Predictions of a model fitted to DFT for real and hypothetical materials:

Sr3BaZr8 [R3m]; ML-DFT-r2SCAN; heat of formation: 0.21 eV atom⁻¹
CoFe2AlO6 [P-1], Al and Fe on each other's sites, charge: 0; ML-DFT-r2SCAN; formation energy of a close antisite pair: 0.01 eV
tin(100) contact on thallium(I) oxide (0001); ML-r²SCAN+rVV10 with HSE06 band edges (remark: this method failed a lab check); φBn: -0.10 eV
FeLa2LiO6 [P21/c]; ML-r²SCAN and HSE06; high-frequency dielectric constant: 5.56
Rh2CaSe4 [C2/m], neutral vacancy on the Se sublattice (V_{Se}), μ_Se at the Se-rich limit; ML-r²SCAN+rVV10; defect formation energy: 2.28 eV
W0.55La0.4Sr0.05O2.3 glass; ML-r²SCAN with HSE06's shift (remark: a learned potential made the glass; this method failed a lab check); predicted Eg (Tauc): 4.46 eV
Y2Al3Ag3Sb2Se6 [P-1]; ML-DFT-r2SCAN; average electron effective mass: 0.47 m_0
AlSiSe3 [P-31m], N atom occupying a Se lattice site (N_{Se}), at the chemical potential limit most favorable to the defect; ML-r²SCAN+rVV10 with HSE06 band edges (remark: further charges may be stable); formation energy ΔEf with the Fermi level at the center of the bandgap: 2.54 eV
Li7N2Br [Cmmm]; ML-DFT-r2SCAN; average electron effective mass: 0.38 m_0
AlLa2CaTe4 [P2/m]; ML-r²SCAN+rVV10; predicted VBM–CBM gap: 0.00 eV
ZnSTe (Te fraction 0.3125)–Si0.71875Ge0.21875Sn0.0625 heterointerface, coherently strained to (001)-oriented AlAs0.625P0.375; ML-HSE06 with spin–orbit coupling (remark: this method failed a lab check); ΔEv (ZnS0.6875Te0.3125 relative to Si0.71875Ge0.21875Sn0.0625): -0.67 eV
amorphous Ta0.7Al0.3O2.2 on monolayer MoS2; ML-r²SCAN with hybrid band edges (remark: a learned potential made the glass; this method failed a lab check); electron injection barrier: 1.38 eV
FeLiSiO4 [Imm2], at 300 kelvin; ML-r²SCAN+U; phonon thermal conductivity of the isotopically pure crystal: 12.3 W m⁻¹ K⁻¹
KNb0.75Sb0.25O3–LaGa0.5Sc0.5O3 heterointerface, coherently strained to (001)-oriented PrScO3; an ML model of a dielectric-dependent hybrid with spin–orbit coupling (remark: this method failed a lab check); ΔEv (KNb0.75Sb0.25O3 relative to LaGa0.5Sc0.5O3): -0.04 eV
cobalt disilicide (110)/single-layer tungsten diselenide junction; ML-r²SCAN+rVV10 with HSE06 band edges (remark: this method failed a lab check); φBn: 0.86 eV
Ge3(NO4)F3 [P1]; ML-DFT-r2SCAN; low-frequency dielectric constant: 5.99
Sn2Pt4YCa [P-6m2], neutral vacancy on the Ca sublattice (V_{Ca}), μ_Ca at the Ca-rich limit; ML-DFT-r2SCAN; defect formation energy: 3.83 eV
ScInAl2O6 [R-3], (10-17)-oriented surface, from the bulk band edges; ML-DFT-r2SCAN; ionization energy: 7.23 eV
bilayer TaI4Cl; ML-r²SCAN+rVV10 (remark: this method failed a lab check); separation work: 0.208 J/m^2
In0.25Ga0.75As0.3125P0.6875/InP on GaP(001); ML-HSE06 with spin–orbit coupling (remark: this method failed a lab check); ΔEv (In0.25Ga0.75As0.3125P0.6875 relative to InP): -0.02 eV
Hg3Te2Cl2 [I213]; ML-r²SCAN and r²SCAN+rVV10; low-frequency dielectric constant: 19.7
RhTe2 on β-Ga2O3(100); ML-r²SCAN with HSE06 band edges (remark: this method failed a lab check); φBn: 1.28 eV
ZrOs2/H-terminated diamond(001) interface; ML-r²SCAN with HSE06 band edges (remark: this method failed a lab check); φBn: 3.75 eV
Sc0.8Zr0.2O1.37N0.15 on top of gallium nitride; ML-r²SCAN with hybrid band edges (remark: a learned potential made the glass; this method failed a lab check); electron injection barrier: 1.43 eV
SiGe (Ge fraction 0.875)–tin heterointerface, coherently strained to (001)-oriented Si0.25Ge0.75; ML-HSE06 with spin–orbit coupling (remark: this method failed a lab check); ΔEc (Sn relative to Si0.125Ge0.875): -0.11 eV
titanium hydride (101)/niobium phosphide (001); ML-r²SCAN+rVV10 (remark: this method failed a lab check); interface separation energy: 3.37 J/m^2
RuCuLaSrO6 [Pc], temperature: 300; ML-DFT-r2SCAN; isotope-pure κph at room temperature, averaged over directions (BTE, r2SCAN): 2.67 W m⁻¹ K⁻¹
Rh4Ca8B [Fd-3m]; ML-DFT-r2SCAN; average linear thermal expansion coefficient at room temperature: 13.0 ppm/°C
ZnCaOSe [P63mc]; ML-r²SCAN and HSE06; high-frequency dielectric constant: 4.71
MnHPO3 [P21/c]; ML-DFT-HSE06; heat of formation: -1.88 eV atom⁻¹
SrMg5P4 [P-3m1]; ML-r²SCAN+rVV10; isotope-pure κph at room temperature, averaged over directions (BTE, r2SCAN): 2.66 W m⁻¹ K⁻¹
Cd2ZnSe3 [I-4m2]; ML-DFT-r2SCAN; ε∞ (r2SCAN): 6.52